Calculated results with some random noise added

crystalline InGaZnO4, with Ga and Zn ordered in rows, Ga_Zn-Ga_Zn pair / approximate HSE06 / binding energy (positive if they attract) (Ga_Zn(+1) + Ga_Zn(+1) → Ga_Zn–Ga_Zn(+2)): -0.76 eV
monoclinic HfO2, nearest-neighbour configuration of one S atom in place of a host O atom and the Ta-on-Hf substitution / approximate HSE06 (remark: the host may rearrange around S_O–Ta_Hf(+7); S_O–Ta_Hf(+7) may not be converged; the host may rearrange around S_O(+6); S_O(+6) may not be converged; a level of S_O–Ta_Hf may be missing) / energy gain upon S_O(+6) + Ta_Hf(+1) → S_O–Ta_Hf(+7): -1.32 eV